Machine-learning estimates, not calculations

{"formula": "tetragonal Pt2Si(100)/cubic RuSe2(100) interface", "xc": "estimated r2SCAN+rVV10", "remark": "this method failed a lab check: work of separation", "work of separation [J/m^2]": 1.7}
{"formula": "I4/m Ba2CaWO6(110) on Fm-3m KF(100)", "xc": "estimated r2SCAN+rVV10", "work of separation [J/m^2]": 0.6}
{"formula": "monoclinic Pt6Si5(001)/cubic ZnSe2(110) interface", "xc": "estimated r2SCAN+rVV10", "remark": "this method failed a lab check: work of separation", "work of separation [J/m^2]": 1.4}
{"formula": "hexagonal Tc(0001)/λ-LaBO3(100) interface", "xc": "estimated r2SCAN+rVV10", "remark": "this method failed a lab check: work of separation", "work of separation [J/m^2]": 1.5}
{"formula": "rhombohedral RbTbS2(10-14)/cubic PbTe(111) interface", "xc": "estimated r2SCAN+rVV10", "work of separation [J/m^2]": 0.4}
{"formula": "hexagonal Ru(10-10)/tetragonal CdAs2(100) interface", "xc": "estimated r2SCAN+rVV10", "remark": "this method failed a lab check: work of separation", "work of separation [J/m^2]": 2.5}
{"formula": "rhombohedral Sr2NBr(10-14)/tetragonal BaTiO3(210) interface", "xc": "estimated r2SCAN+rVV10", "work of separation [J/m^2]": 2.2}
{"formula": "scheelite-type CaWO4(101)/orthorhombic MgB7(001) interface", "xc": "estimated r2SCAN+rVV10", "work of separation [J/m^2]": 1.1}